a-Tb0.6Mg0.4O1.3 deposited on GaN was studied in ML-r²SCAN with hybrid band edges (remark: a learned potential made the glass; this method failed a lab check; 4f levels left out), where its conduction-edge offset (barrier for electrons) equals 1.20 eV. Within ML-r²SCAN with hybrid band edges, amorphous Zn0.6Sc0.4O1.2 on 4H-SiC (remark: a learned potential made the glass; this method failed a lab check) is found to have a conduction-edge offset (barrier for electrons) of -0.79 eV. Within ML-r²SCAN with hybrid band edges, a-Ba2Y2O5 deposited on 4H-SiC (remark: a learned potential made the glass; this method failed a lab check) is found to have a conduction-edge offset (barrier for electrons) of -0.29 eV. amorphous Tm2Mg2O5 on SiGe3 was studied in ML-r²SCAN with hybrid band edges (remark: a learned potential made the glass; this method failed a lab check; 4f levels left out), where its conduction-edge offset (barrier for electrons) equals 2.32 eV. Within ML-r²SCAN with hybrid band edges, a-Sr0.7Mg0.3O deposited on 4H-SiC (remark: a learned potential made the glass; this method failed a lab check) is found to have a conduction-edge offset (barrier for electrons) of -0.37 eV. a-Ta0.6Nd0.4O2.1 deposited on GaN was studied in ML-r²SCAN with hybrid band edges (remark: a learned potential made the glass; this method failed a lab check; 4f levels left out), where its conduction-edge offset (barrier for electrons) equals 1.64 eV. Within ML-r²SCAN with hybrid band edges, amorphous Zr0.9La0.1O1.95 on monolayer WS2 (remark: a learned potential made the glass; this method failed a lab check) is found to have a conduction-edge offset (barrier for electrons) of 1.76 eV. Within ML-r²SCAN with hybrid band edges, a-Ba2Ta2S7 deposited on GaN (remark: a learned potential made the glass; this method failed a lab check) is found to have a conduction-edge offset (barrier for electrons) of 1.11 eV. a-Er0.6Si0.4O1.7 deposited on GaN was studied in ML-r²SCAN with hybrid band edges (remark: a learned potential made the glass; this method failed a lab check; 4f levels left out), where its conduction-edge offset (barrier for electrons) equals 2.55 eV. amorphous Y0.5Zr0.5O1.5N0.17 on monolayer WSe2 was studied in ML-r²SCAN with hybrid band edges (remark: a learned potential made the glass; this method failed a lab check), where its conduction-edge offset (barrier for electrons) equals 2.15 eV. amorphous Lu0.8Ti0.2O1.6 on 4H-SiC was studied in ML-r²SCAN with hybrid band edges (remark: a learned potential made the glass; this method failed a lab check), where its conduction-edge offset (barrier for electrons) equals 0.17 eV. a-Ti0.6Nb0.4O2.2 deposited on 1L-WS2 was studied in ML-r²SCAN with hybrid band edges (remark: a learned potential made the glass; this method failed a lab check), where its conduction-edge offset (barrier for electrons) equals -0.01 eV.